Estimates for ideal, clean interfaces

Compound	Theory	Remark	Result
calcium hexaboride-type YB6(111)/Zr(0001) interface	ML-r2SCAN+rVV10	this method has passed no lab check, and failed one on pairs that react	work of separation (WoS) 3.3 J m⁻²
Pnma Pt2Ge3(100) on I41/amd ZrSiO4(100)	ML-r2SCAN+rVV10	this method failed a lab check: work of separation	work of interfacial separation 1 J m⁻²